Estimates from a network trained on simulations for real and hypothetical materials

Calculations on the (100) face of TeP₂ in C2 (from the bulk band edges) with ML-r2SCAN+rVV10 yield a VBM depth below vacuum of 5.00 eV.
With ML-hybrid DFT (HSE06), we obtain for the (11-1) face of Tl₄S₃ in P2₁/c (from the bulk band edges) a VBM depth below vacuum of 4.63 eV.
With ML-DFT (r2SCAN), we obtain for the (010) face of cadmium metaniobate in C222₁ (from the bulk band edges) a VBM depth below vacuum of 7.74 eV.
With ML-DFT (r2SCAN), we obtain for the (11-1) face of Li₂CS₃ in P2₁/m (from the bulk band edges) a VBM depth below vacuum of 5.46 eV.
With ML-DFT (r2SCAN), we obtain for the (010) face of Ca₂Te₂Se₆ in P2₁/c (from the bulk band edges) a VBM depth below vacuum of 5.29 eV.
With ML-hybrid DFT (HSE06), we obtain for the (100) surface of C2H8Br2CuN4 in C2/c (from the bulk band edges) a VBM depth below vacuum of 6.59 eV.
Calculations on the (001) face of lanthanum(III) molybdate in P-42₁m (from the bulk band edges) with ML-DFT (r2SCAN) yield a VBM depth below vacuum of 8.93 eV.
Calculations on the (211) surface of Bi4W3O15 in Ima2 (from the bulk band edges) with ML-hybrid DFT (HSE06) yield a VBM depth below vacuum of 7.68 eV.